Approximate values from a learned model for real and hypothetical materials (not first-principles results).

Li2O (lithia) (Fm-3m), substitutional N on the O site (N(O)), in the growth limit that most favours this defect
functional: ML-r2SCAN with HSE06 band edges
remark: further charges may be stable
formation energy for EF in the middle of the band gap: 1.09 eV

Co3Ir2O7 (Pmn2_1)
functional: ML-r2SCAN+U
predicted bandgap: 0.00 eV